Estimates from a network trained on simulations for real and hypothetical materials (not calculations):

compound  space group  method  rms Fermi velocity [×10⁵ m/s]
Ca2LaAg2Al7  R-3m  ML-r²SCAN  6.1